Surrogate-model predictions for possibly hypothetical materials:

ML-r2SCAN+rVV10 predicts that CoSi (100) on Ti$_5$Si$_3$ (10$\bar{1}$0) (remark: this method failed a lab check) has an interfacial work of separation of 4.37 J/m2. ML-r2SCAN+rVV10 gives CoGa (110) on BaNbO$_3$ (110) (remark: this method failed a lab check) an interfacial work of separation of 1.57 J/m2.